Values estimated by a neural network for real and hypothetical materials.

The (331̄) facet of Mg₂GeSe₃ (Cc) (from the bulk band edges) was studied in ML-HSE06, where its conduction band minimum below the vacuum level equals 3.43 eV.

The (010) facet of Mn₂Zn₂InCoSe₃S₃ (P1) (from the bulk band edges) was studied in ML-HSE06, where its conduction band minimum below the vacuum level equals 4.13 eV.